Estimated by a model fitted to DFT

We ran ML-estimated DFT-HSE06 on Ba on Zr's site next to Sc on Zr's site in monoclinic ZrO2 in P21/c (remark: shallow levels aren't counted) and found that its transition level above valence band (-1/-3) is 2.02 eV.